These calculated values have been blurred a little, so none is exact.

For the E_seg (relative to bulk In0.5Ga0.5As) for Bi in place of As or P at the interface of In0.5Ga0.5As on InP(001) (0.72×10¹⁴ per cm²), the approximate r2SCAN meta-GGA value is about 0.04 eV.
Note on tellurium substituted for arsenic at the interface of In0.5Al0.5As grown on In0.5Ga0.5As(001) (1.44×10¹⁴ atoms/cm²): E_seg (relative to bulk In0.5Al0.5As) with approximate r2SCAN meta-GGA is -0.30 eV.
The approximate r2SCAN meta-GGA data give the E_seg (relative to bulk Si0.5Ge0.5) for substitutional C on Ge or Si sites at the Si0.5Ge0.5/Ge(001) interface (0.78×10¹⁴ atoms/cm²) (remark: the alloy is an ordered stand-in) as -0.07 eV.
When F in an interfacial interstitial site of the GaP/Si(001) heterostructure (0.84×10¹⁴ atoms/cm²) is treated with approximate r2SCAN meta-GGA, the E(impurity at interface) − E(impurity in bulk Si) is about -0.42 eV.
The table lists the approximate r2SCAN meta-GGA E_seg (relative to bulk In0.5Ga0.5As) for Bi in place of As or P at the interface of In0.5Ga0.5As on InP(001) (1.43×10¹⁴ per cm²) as about 0.02 eV.
With exchange and correlation described by approximate r2SCAN meta-GGA, the E_seg (relative to bulk GaN) for Sn substituting for Al or Ga at the Al0.25Ga0.75N/GaN(0001) interface (0.95×10¹⁴ atoms/cm²) is about 0.04 eV.
In this work, the E_seg (relative to bulk In0.25Ga0.75N) for bismuth substituted for nitrogen at the interface of In0.25Ga0.75N grown on GaN(0001) (2.85×10¹⁴ atoms/cm²) at the approximate HSE06 hybrid DFT level is about -0.07 eV.
